ML-r2SCAN+rVV10 predicts that orthorhombic Au2SeBr5 [Cmcm] has a formation energy of -0.12 eV atom⁻¹.

ML-r²SCAN gives orthorhombic Ta3AlC [Cmcm] a formation energy of -0.49 eV atom⁻¹.

ML-r²SCAN predicts that triclinic Cu8B7WO16 [P1] has a formation energy of -1.63 eV atom⁻¹.

ML-r2SCAN+rVV10 predicts that KSr2YTe4 [P-1] has a formation energy of -1.82 eV atom⁻¹.

ML-r²SCAN predicts that tetragonal Ca6La7As6Rh3 [I4/mmm] has a formation energy of -1.17 eV atom⁻¹.

ML-r2SCAN+U predicts that orthorhombic Cs2KOsCl6 [Pmmm] has a formation energy of -1.65 eV atom⁻¹.

ML-r²SCAN gives monoclinic Ba20Li11IrO48 [Pm] a formation energy of -1.98 eV atom⁻¹.

ML-r²SCAN gives triclinic TbCuW2O8 [P-1] a formation energy of -2.47 eV atom⁻¹.

ML-r²SCAN predicts that Li5Sn2Bi [P4/nmm] has a formation energy of -0.43 eV atom⁻¹.

ML-vdW-DF-cx predicts that Cs2SnAs2 [Ibam] has a formation energy of -0.47 eV atom⁻¹.

ML-r²SCAN predicts that triclinic BaLi9Ru3O13 [P-1] has a formation energy of -1.89 eV atom⁻¹.

ML-r2SCAN+rVV10 predicts that monoclinic Ho3ONSe2 [C2/m] has a formation energy of -2.65 eV atom⁻¹.

ML-r2SCAN+U predicts that tetragonal LaMnO4 [I4_1md] has a formation energy of -2.43 eV atom⁻¹.

ML-r2SCAN+rVV10 gives Rb6H2AuI2Br [P1] a formation energy of -1.02 eV atom⁻¹.

ML-r²SCAN gives monoclinic TiAl3Sc [C2/m] a formation energy of -0.41 eV atom⁻¹.

ML-r2SCAN+rVV10 predicts that orthorhombic CuBiTe2 [Pmc2_1] has a formation energy of -0.11 eV atom⁻¹.

ML-rev-vdW-DF2 predicts that orthorhombic TaW3 [Cmcm] has a formation energy of -0.07 eV atom⁻¹.

ML-r2SCAN+U predicts that trigonal CdMgNiF6 [P-31c] has a formation energy of -2.87 eV atom⁻¹.

ML-r²SCAN gives orthorhombic In15Ga48Al [Fmm2] a formation energy of 0.07 eV atom⁻¹.

ML-r²SCAN predicts that NaZr4Ag7F24 [R3c] has a formation energy of -2.91 eV atom⁻¹.

ML-r²SCAN gives trigonal Sr3La6Te4Pt2 [P-3m1] a formation energy of -1.38 eV atom⁻¹.

ML-r²SCAN predicts that Si2ZnO [Cmcm] has a formation energy of -0.90 eV atom⁻¹.

ML-r2SCAN+D4 predicts that rhombohedral Bi16WSe4 [R-3m] has a formation energy of -0.05 eV atom⁻¹.

ML-r²SCAN predicts that monoclinic Ag4NbRh4Cu [P2_1/m] has a formation energy of -0.10 eV atom⁻¹.

ML-r²SCAN gives orthorhombic Mg5YIn6 [Immm] a formation energy of -0.25 eV atom⁻¹.

ML-r²SCAN predicts that tetragonal Ni12Al3Te [P4/mmm] has a formation energy of -0.31 eV atom⁻¹.

ML-vdW-DF-cx gives triclinic ErAg6Se5Cl18 [P-1] a formation energy of -0.69 eV atom⁻¹.

ML-r2SCAN+rVV10 gives orthorhombic WNbF8 [Cmmm] a formation energy of -3.00 eV atom⁻¹.

ML-r²SCAN gives monoclinic Na2Se3 [C2/c] a formation energy of -0.79 eV atom⁻¹.

ML-r2SCAN+U+rVV10 gives CaMg3Sc2Ta2O12 [P-3] a formation energy of -3.39 eV atom⁻¹.

ML-HSEsol gives monoclinic Ag2Cr3NbS8 [P2/m] a formation energy of -0.84 eV atom⁻¹.

ML-r2SCAN+rVV10 predicts that orthorhombic Ba2SrTe2 [Cmcm] has a formation energy of -1.65 eV atom⁻¹.